To the reader: each result here is what a machine-learned model estimates the named functional would give, not a calculation or measurement. Some random noise has been added.

If you need the segregation energy for substitutional Ge on the Si site at the interface of Si (001) with an overlayer of Rh3Se8 (relaxed from COD 9008145) (remark: an idealized interface), ML-r²SCAN gives -0.1 eV.
For Er2Pt on Si (001) with Al substituting for Si at the interface (remark: an idealized interface), the ML-r²SCAN segregation energy (dopant energy at the best interface site minus that inside the semiconductor) is about -1.3 eV.
Turning to Cl at an interstitial site at the interface of SiGe3 (001) with an overlayer of amorphous Y0.9Hf0.1O1.55 (remark: an idealized interface; a learned potential made the glass), the ML-r²SCAN segregation energy (dopant energy at the best interface site minus that inside the semiconductor) amounts to -3.6 eV.
The short answer is that the ML-r²SCAN segregation energy (negative when the best interface site is more stable than a site inside the semiconductor) for an extra Ag atom between lattice sites in the interfacial region of ReSi (relaxed from COD 4124670)/SiGe (001) (remark: an idealized interface) is -2.4 eV.
For a single Se atom replacing Si at the junction of Cr3Si and Si (110) (remark: an idealized interface), the interface segregation energy (lowest-energy interface site minus semiconductor bulk site) expected from ML-r²SCAN is -1.9 eV.
For the Ta interstitial at the interface of SrSi on Si (110) (remark: an idealized interface), the segregation energy per dopant atom expected from ML-r²SCAN is -1.7 eV.
In this work, the segregation energy (dopant energy at the best interface site minus that inside the semiconductor) for HfGe2 (C49) on Si (001) with an interstitial Zr atom at the interface (remark: an idealized interface) at the ML-r²SCAN level is -1.6 eV.
Within the ML-r²SCAN approximation, the interfacial segregation energy (energy at the preferred interface site, taking the semiconductor interior as zero) for the Zn_Si substitutional defect at an interface site in the Hf2Au/SiGe (110) stack (remark: an idealized interface) takes the value -1.3 eV.
Evaluating the interface segregation energy (referenced to the dopant inside the semiconductor, negative if the best interface site attracts it) for the Co/Ge (110) heterointerface hosting an extra Cl atom between lattice sites (remark: an idealized interface) with ML-r²SCAN gives about -2.4 eV.
Result for S on the Si sublattice in the interfacial region of C49-TiSi2 (C49)/SiGe (001) (remark: an idealized interface), ML-r²SCAN level, segregation energy (energy change on moving the dopant from inside the semiconductor to its most stable interface site): about -4.07 eV.
